# Properties predicted by machine learning for known or invented materials

compound, theory, remark, Schottky barrier height for electrons [eV]
TiN(100)/monolayer ZrSe₂ junction, ML-r2SCAN+rVV10 with HSE06 band edges, this method failed a lab check, 0.18
Tl(0001)/monolayer MoSSe (S side down) junction, ML-r2SCAN+rVV10 with HSE06 band edges, this method failed a lab check, 0.17
Ru(101̄0)/monolayer GaSe junction, ML-r2SCAN+rVV10 with HSE06 band edges, this method failed a lab check, 0.97
Tl(101̄0)/monolayer WSSe (Se side down) junction, ML-r2SCAN+rVV10 with HSE06 band edges, this method failed a lab check, 0.59
Sb(0001)/monolayer GeSe junction, ML-r2SCAN+rVV10 with HSE06 band edges, this method failed a lab check, 1.05
Ag(100)/monolayer WSSe (S side down) junction, ML-r2SCAN+rVV10 with HSE06 band edges, this method failed a lab check, 0.39
Ta(100)/monolayer WS₂ junction, ML-r2SCAN+rVV10 with HSE06 band edges, this method failed a lab check, 0.71
In(001)/monolayer PbI₂ junction, ML-r2SCAN+rVV10 with HSE06 band edges, this method failed a lab check, -0.20
NbN(100)/monolayer BiOI junction, ML-r2SCAN+rVV10 with HSE06 band edges, this method failed a lab check, -0.77
monolayer Bi2Te3 on Sc(0001), ML-r2SCAN+rVV10 with HSE06 band edges, this method failed a lab check, -0.70
monolayer BiOBr on RhTe2, ML-r2SCAN+rVV10 with HSE06 band edges, this method failed a lab check, 0.23
Ti₂CCl₂/monolayer ZrS₃ junction, ML-r2SCAN+rVV10 with HSE06 band edges, this method failed a lab check, 0.23